ML-r2SCAN+rVV10 predicts that the SrAg2GeSe4 (10-10) surface (P3_221, trigonal) has an ionization potential (IP) of 5.11 eV.
ML-r²SCAN predicts that Th4IrAg (P4/mmm, tetragonal) has an estimated Eg of 0.00 eV.
ML-r²SCAN predicts that the (0001) surface of AlFe3Ta2 (P6/mmm) has a work function φ of 4.35 eV.
ML-r²SCAN gives Ca3Pd3Zn (Cmcm, orthorhombic) an ωp of 3.82 eV.
ML-r²SCAN predicts that Li2ScGa7Co6 (Pmmm, orthorhombic) has an estimated Eg of 0.00 eV.
ML-r2SCAN+rVV10 gives a-Si0.73P0.18Al0.09O2.045 (remark: a learned potential made the glass) a formation energy of -2.85 eV/atom.
ML-r2SCAN+rVV10 gives amorphous Si78O17H5 at 2.190 g/cm³ (remark: a learned potential made the glass) a formation energy of -0.41 eV/atom.
ML-r²SCAN predicts that AlTc on amorphous ZrO2 (remark: a learned potential made the glass) has a work of separation W_sep without relaxation of 2.42 J m-2.
ML-PBEsol predicts that EuPtH3 (Pm-3m, cubic) has a bulk resistivity at room temperature of 8.1 uOhm cm.
ML-r2SCAN+U gives RbMn3FeP3O17 (P-1, triclinic) an effective hole mass of 6.3 m0.
ML-r2SCAN with HSE06's shift gives a-As21Sb41Te38 (remark: a learned potential made the glass; this method failed a lab check) an estimated Eg (Tauc) of 0.48 eV.
ML-r²SCAN predicts that PtZr on top of a-HfO2, interfacial oxygen 7 nm⁻² (remark: a learned potential made the glass) has a work of separation W_sep without relaxation of 3.80 J m-2.
ML-r2SCAN+rVV10 gives Zn3P2(100) on a Cs2O(10-14) substrate (remark: this method failed a lab check) a work of separation (WoS) of 0.90 J m-2.
ML-HSE06 with spin–orbit coupling gives the AlGaN (81.25% Al)/InGaN (18.75% In) interface, coherently strained to (10−10)-oriented Al0.3125Ga0.6875N (remark: this method failed a lab check) a VBO (Al0.8125Ga0.1875N relative to In0.1875Ga0.8125N) of -0.83 eV.
ML-HSE06 with spin–orbit coupling predicts that In0.375Al0.625As/In0.6875Al0.3125As0.75Sb0.25 on In0.75Al0.25As(110) (remark: this method failed a lab check) has a VBO (In0.375Al0.625As relative to In0.6875Al0.3125As0.75Sb0.25) of -0.40 eV.
ML-r²SCAN predicts that V3NiRh4 (I-4, tetragonal) has a bulk resistivity at room temperature of 62 uOhm cm.
ML-r²SCAN predicts that the Mg40CdZn7P32 (0 1 0) surface (Imm2, orthorhombic) has an ionization potential (IP) of 4.55 eV.
ML-r2SCAN+rVV10 predicts that Ca(001)/LiYF4(112) (remark: this method failed a lab check) has an interfacial cleavage energy of 0.55 J m-2.
ML-r2SCAN+rVV10 gives NaHSO5·H2O (C2/c, monoclinic) an effective hole mass of 16.2 m0.
ML-r2SCAN+rVV10 gives monolayer SnS on In(101) an ideal work of separation (unrelaxed) of 0.50 J m-2.
ML-HSE06 predicts that Ti9Ga8Bi2O33 (I-42d, tetragonal) has an estimated Eg of 3.92 eV.
ML-HSE06 gives MoO3 (Pbcn) an optical dielectric constant of 4.89.
ML-r²SCAN predicts that Ni2Co7Pd2 (P4) has an estimated Eg of 0.00 eV.
ML-r2SCAN+rVV10 with HSE06 band edges gives P-6m2 MoP(10-11) on F-43m GaP(100), fit 3 (remark: this method failed a lab check) an n-type Schottky barrier height of 1.45 eV.
ML-RPBE predicts that the (121) surface of Mo4Si (I4/m) has an adsorption energy of atomic oxygen at the GGA-RPBE level of -1.37 eV.
ML-r2SCAN+rVV10 with HSE06 band edges predicts that a Cu vacancy (VCu) in Sr3Pb4Cu2S8 (P-1, triclinic) (growth conditions most conducive to defect formation) (remark: further charges may be stable) has a defect formation energy at mid-gap of -0.06 eV.
an ML model of a learned potential gives a-Mg0.55Si0.37Al0.08O1.41 a density of 2.72 g cm⁻³.
ML-r²SCAN predicts that CaPt2AuB (P4mm, tetragonal) has a shear modulus of 53 GPa.
ML-r2SCAN+rVV10 gives KErS2 (R-3m) (remark: without LO-TO splitting) a highest optical phonon frequency at Γ of 281 cm-1.
ML-DD-RSH-CAM predicts that Ca incorporated on the As sublattice (CaAs) in Zn2Si2SbAs3 (C2, monoclinic) (remark: further charges may be stable) has an acceptor ionization energy (1-/0) of 0.35 eV.
ML-r²SCAN predicts that the Ru(K) alloy at 500 K has a grain-boundary segregation free energy ΔG_seg of -1.75 eV.
ML-RPBE predicts that the InWN3 (11-20) surface (R3m, rhombohedral) has an OH adsorption energy (RPBE) of -0.05 eV.